Estimates from a network trained on simulations for materials that may not exist.

## rhombohedral Ta₃ZrO₆ (R3̄)
ML-HSE results
high-frequency dielectric constant ε∞: 6.07

## cubic potassium metaaluminate
ML-HSE results
high-frequency dielectric constant ε∞: 2.44

## monoclinic Lu₃PrO₆ (P2₁/m)
ML-r²SCAN results
high-frequency dielectric constant ε∞: 4.21

## LiZnAs (F-43m)
ML-HSE results
high-frequency dielectric constant ε∞: 9.6

## monoclinic cadmium selenochromite (C2/m)
ML-r²SCAN results
electronic dielectric permittivity εel (r2SCAN meta-GGA): 11.4

## tetragonal NaNdSe₂ (P4̄2₁m)
ML-r²SCANh results
high-frequency dielectric constant ε∞: 5.59

## monoclinic AlTa₂BO₈ (P2₁/c)
ML-r²SCAN results
high-frequency dielectric constant ε∞: 4.52

## Cs2RbPuO5 (Immm)
ML-r²SCAN+U and HSE06 results
high-frequency dielectric constant ε∞: 3.38

## BaSn2O5 (C2/c)
ML-HSE06, on the structure from r²SCANh results
optical dielectric constant ε∞ calculated with HSE06: 3.70

## monoclinic CrNaS₄ (C2/c)
ML-r²SCAN results
electronic dielectric permittivity εel (r2SCAN meta-GGA): 6.88

## Sr2La2O5 (C2/c)
ML-HSE results
high-frequency dielectric constant ε∞: 3.73

## triclinic PbLaCaSe₂O₈ (P1̄)
ML-HSE results
high-frequency dielectric constant ε∞: 3.49